FeGeO₃ (space group #15) by ML-r²SCAN+U shifted to the HSE06 gap -> RI (long-wavelength limit) 1.9
Ce(111) on In2O3(01−12) (corundum structure) by ML-r²SCAN+rVV10 (remark: this method failed a lab check) -> work of adhesion W_ad (at most 2γ_metal) 2.8 J/m²
La₂Ti₁₂Co₃Bi₄ (space group #111) by ML-r²SCAN+rVV10 -> net spin moment 0.00 μB/atom
SiZn2Ir (space group P63/mmc) by ML-DFT-r2SCAN -> Im ε_inter at ħω = 1 eV 8
Al₃TaP (space group #12) by ML-DFT-r2SCAN -> density 5.8 g/cc
Cu₂CdSiO₄ (space group #121) by ML-DFT-r2SCAN -> electronic polarizability volume 13 Å³ per formula unit
Tl (0001) deposited on BaWO₄ (001) by ML-r²SCAN+rVV10 -> interface distance d_int 2.8 Å
Ga₄Cu₄Ag (space group #139) by ML-DFT-r2SCAN -> Im ε_inter at ħω = 3 eV 10